Surrogate-model predictions

estimated HSE06 run on diamond cubic Si [Fd-3m], single F interstitial adjacent to Se on the Si sublattice finished: binding energy at E_F = mid-gap = 1.16 eV
surrogate HSE06 run on polar orthorhombic HfO2, I in place of one O atom paired with substitutional La on the Hf sublattice finished: binding energy (positive if they attract) (I_O(+3) + La_Hf(+2) → I_O–La_Hf(+5)) = 1.02 eV